# Output of a DFT surrogate for known or invented materials

ML-DFT-r2SCAN run on LaCuAsP (I4/mmm) finished: unscreened plasma frequency = 4.98 eV